Estimates for ideal, clean interfaces

P-3m1 Ag₂F(10-10) deposited on P-6m2 TaN(10-11) | ML-estimated r2SCAN+rVV10 | ideal work of separation (W_sep) 3.7 J m⁻²
F-43m InP(111)A deposited on R-3m Sb₂Te₃(0001) | ML-estimated r2SCAN+rVV10 | ideal work of separation (W_sep) 0.5 J m⁻²
CuAl2-type Ni₂B(101) covered by Sr(111) | ML-estimated r2SCAN+rVV10 (remark: this method has passed no lab check, and failed one on pairs that react) | separation work 2.7 J m⁻²
Pnma Ni₂Si(101) deposited on Pbcn W₂C(010) | ML-estimated r2SCAN+rVV10 | ideal work of separation (W_sep) 4.6 J m⁻²